La$_3$Ga$_3$Si (space group Imm2) by ML-r2SCAN → ΔE$_f$ -0.8 eV per atom
SbCuSe (space group Pmn21) by ML-r2SCAN → shear elastic modulus 23 GPa
TiO$_2$ (100) [P4$_2$/mnm] covered by cubic ScAl$_3$ (111) by ML-r²SCAN+rVV10 with HSE06 band edges (remark: this method failed a lab check) → n-type SBH 0.5 eV
ZrSiTe/1L PdSe$_2$ by ML-r²SCAN+rVV10 with HSE06 band edges (remark: this method failed a lab check) → n-type SBH 1.2 eV
glassy Si$_{0.6}$Sn$_{0.31}$Zn$_{0.09}$O$_x$ by ML-r²SCAN+rVV10 (remark: a learned potential made the glass) → ρ 3.7 g/cm3
La$_3$Th$_2$W$_2$C$_5$ (space group I4/mmm) by ML-r2SCAN → ΔE$_f$ -0.3 eV per atom
Ca$_2$NiCoP$_2$ (space group P4$_2$/mnm), (1 0 0) surface plane by ML-PBEsol → E$_{vac}$ − E$_F$ 3.1 eV
amorphous Lu$_{0.6}$Ga$_{0.4}$O$_{1.09}$N$_{0.27}$/1L MoS$_2$ by ML-r²SCAN with hybrid band edges (remark: a learned potential made the glass; this method failed a lab check) → electron injection barrier 2.1 eV
a-SiO$_2$/(Yb,Dy)O$_x$/a-HfO$_2$ (Yb:Dy = 75:25 in the interlayer) by ML-r2SCAN (remark: a learned potential made the glass; this method failed a lab check; the HfO2 is largely crystalline) → ΔV$_{th}$ -0.30 V
film of Sc$_3$Sr on amorphous Al$_2$O$_3$ by ML-r2SCAN (remark: a learned potential made the glass) → unrelaxed work of adhesion 3.4 J/m2
Mg$_2$FeSbO$_6$ (space group R3), T/K = 300 by ML-r²SCAN+U → isotopically pure lattice thermal conductivity 12 W/m-K
SrYVO$_5$ (space group C2/c), (1 0 0) surface plane by ML-r2SCAN → E$_{surf}$ 0.6 J/m2
Cu$_{10}$Mn$_2$Sb$_4$S$_{13}$ (space group I$\bar{4}$2m), neutral sulfur vacancy ($\mathrm{V_{S}}$), at the S-rich extreme by ML-r2SCAN → ΔE$_f$ 2.0 eV
Li$_3$AlSb$_2$ (space group Cmce) by ML-r²SCAN+rVV10 → hole effective mass m$_p$* 0.4 m_e
orthorhombic K₂NaTeSe₂I (space group Amm2), (1 1 1) surface by ML-r²SCAN+rVV10 → E$_{surf}$ 0.3 J/m2
cubic LaSn$_3$ (100) on cubic SrZrO$_3$ (100), lattice match 2 by ML-r²SCAN+rVV10 (remark: this method failed a lab check) → ideal work of separation (W$_{sep}$) 1.2 J/m2
Ga2HfO4Se (space group Pc) by ML-r²SCAN+rVV10, without spin-orbit coupling, over all directions → CBM effective mass 0.4 m_e
P-3m1 CaZn2As2(10-11) on P63/mmc MoTe2(0001) by ML-r²SCAN+rVV10 with HSE06 band edges → ΔE$_v$ (CaZn$_2$As$_2$ relative to MoTe$_2$) 1.1 eV
Zn$_2$MnSe$_2$Br$_2$ (space group P$\bar{4}$m2) by an ML model of a calculation of effective masses (r²SCAN on HSE06's structure, without spin-orbit coupling) → average effective mass of holes 1.3 m_e
BeZnSeS (space group P2$_1$/c), (1 1 $\bar{2}$) surface plane, from the bulk band edges by ML-HSE06 → ionisation energy 6.5 eV
Hf$_3$Nb$_6$Ga$_2$Sn (space group P$\bar{1}$) by ML-r2SCAN → shear elastic modulus 46 GPa
glassy Ta–C–N (53 at.% Ta, 18 at.% C and 29 at.% N, density 2.881 g/cm³) by ML-r²SCAN+rVV10 (remark: a learned potential made the glass) → Young's modulus E 353 GPa
Sr$_8$NbAs$_5$PdS$_4$ (space group P4/m) by ML-r2SCAN → predicted energy band gap 0.1 eV
EuNb$_2$Co$_9$ (space group R$\bar{3}$m), (11$\bar{2}$6) surface plane by ML-r2SCAN → E$_{vac}$ − E$_F$ 3.9 eV